At the ML-r2SCAN+rVV10 level, bilayer SrO (remark: this method failed a lab check) shows a W_sep of 0.40 J m-2. According to ML-r2SCAN+rVV10, a stack of two NaCr2O2Br6 monolayers (remark: this method failed a lab check) has a W_sep of 0.25 J m-2. According to ML-r2SCAN+rVV10, a stack of two Ta3SeI7 monolayers (remark: this method failed a lab check) has a W_sep of 0.26 J m-2. At the ML-r2SCAN+rVV10 level, bilayer SiBr4O12 (remark: this method failed a lab check) shows a W_sep of 0.36 J m-2. According to ML-r2SCAN+rVV10, a stack of two NbZn2Te2 monolayers (remark: this method failed a lab check) has a W_sep of 0.34 J m-2. According to ML-r2SCAN+rVV10, bilayer TiTeSe (remark: this method failed a lab check) has a W_sep of 0.33 J m-2. At the ML-r2SCAN+rVV10 level, a stack of two ThSe3 monolayers (remark: this method failed a lab check) shows a W_sep of 0.28 J m-2. At the ML-r2SCAN+rVV10 level, bilayer RhAlTe4 (remark: this method failed a lab check) shows a W_sep of 0.39 J m-2.